A fitted model's guesses for real and hypothetical materials (not simulated directly)

We ran ML-DFT-r2SCAN on orthorhombic intermetallic ScPd (Cmcm) and found that its Im ε_inter at ħω = 1.25 eV is 24.1.